# Properties predicted by machine learning for possibly hypothetical materials (not calculations)

## LaC2/CdS (0001)
ML-r²SCAN with HSE06 band edges results
remark: this method failed a lab check
barrier height ΦBn: -0.35 eV

## W2B/diamond (110)
ML-r²SCAN with HSE06 band edges results
remark: this method failed a lab check
barrier height ΦBn: 4.30 eV

## CoSn2/Si (001), with segregated H
ML-r²SCAN with HSE06 band edges results
remark: this method failed a lab check
barrier height ΦBn: 0.58 eV

## Lu5Si3 on InAs(001)
ML-r²SCAN with HSE06 band edges results
remark: this method failed a lab check
barrier height ΦBn: -0.56 eV